compound  space group  system  method  remark  result
K3TaTe2S2  Fmm2  temperature: 300  ML-r²SCAN+rVV10  -  mean lattice thermal conductivity with one isotope of each element at 300 K by the Boltzmann equation in r2SCAN 0.4 W/(m K)
amorphous Hf76Ni19Ti5 oxide  -  -  ML-r²SCAN+rVV10  a learned potential made the glass  formation energy -3.5 eV/atom
Cd₂GeTe₂Se  P1̄  Te(Se) center  ML-r²SCAN+rVV10 with HSE06 band edges  further charges may be stable  transition level above valence band (0/-1) 1.5 eV
Be₃Sn/a-HfO₂  -  -  ML-r2SCAN meta-GGA  a learned potential made the glass  unrelaxed work of separation 2.5 J/m²
amorphous Al73Lu27 oxynitride with 35% N  -  -  ML-r²SCAN+rVV10  a learned potential made the glass  Young's modulus 156 GPa
C₅H₆Ta₂O₂  Ibam  -  ML-r²SCAN+rVV10  -  electron effective mass 2.6 electron masses
Os₃Zr  Pm3̄m  -  ML-r2SCAN meta-GGA  -  bulk modulus 297 GPa
amorphous Al69Sr22Si9 oxide  -  -  ML-r2SCAN meta-GGA  a learned potential made the glass  estimated gap with tail states 4.1 eV
CaYNi2P2  P-3m1  (0001) surface  ML-r²SCAN+rVV10  -  surface energy 1.7 J/m²
Ca₀.₅Pb₀.₅GeO₃/NaSbO₃ (substrate: SrTiO₃(001))  -  -  an ML model of a dielectric-dependent hybrid + SOC  this method failed a lab check  hole barrier from the first layer into the second 1.8 eV
BeHf₂GeTe  P6̄m2  -  ML-r²SCAN+rVV10  -  bulk modulus 126 GPa
Pb₂K₂Se₃  C2/c  (010) surface plane  ML-r²SCAN+rVV10  -  ionization energy 4.2 eV
VCu₃S₄  P4̄3m  -  ML-r2SCAN meta-GGA  -  hole mass 0.8 m_e
InSi₃/a-ZrO₂  -  -  ML-r2SCAN meta-GGA  a learned potential made the glass; this method failed a lab check  effective work function 3.9 eV
Yb6Hf10Fe23Mo2Ru12  Immm  (031) surface  ML-r2SCAN meta-GGA  -  adsorption energy of F by r2SCAN -2.5 eV
cubic InAs(110) deposited on rhombohedral CuRhO₂(101̄4)  -  -  ML-r²SCAN+rVV10 with HSE06 band edges  -  valence offset (film less substrate) 0.5 eV
Pt₆Ir₂UNa₂O₂₀  Pbca  -  ML-r2SCAN meta-GGA  -  electron effective mass 10 electron masses
Fd-3m ScNi2(110) on Fm-3m CaO(100)  -  -  ML-r²SCAN+rVV10 with HSE06 band edges  this method failed a lab check  electron barrier 1.3 eV
CaPd2Sn2  Cmcm  -  ML-r2SCAN meta-GGA  -  shear modulus 31 GPa
ScN  P63mc  (11-20) surface  ML-r²SCAN+rVV10  -  ionization energy 4.0 eV
ScPd₃/AlSb(110) metal-semiconductor junction  -  -  ML-r²SCAN with HSE06 band edges  this method failed a lab check  electron barrier 0.9 eV
WRh3 on Si(110), with segregated Zr  -  -  ML-r²SCAN with HSE06 band edges  this method failed a lab check  electron barrier 0.6 eV
Ti₄ScO  C2/c  (100) surface plane  ML-r2SCAN meta-GGA  -  adsorption energy of H by r2SCAN -1.3 eV
Al₃Sc₄Er₂Se₁₂Br₃  C2/m  -  ML-r²SCAN+rVV10  -  hole mass 1.1 m_e